Mg in the Al matrix (T = 700 K); ML-r²SCAN; grain boundary segregation free energy: -0.31 eV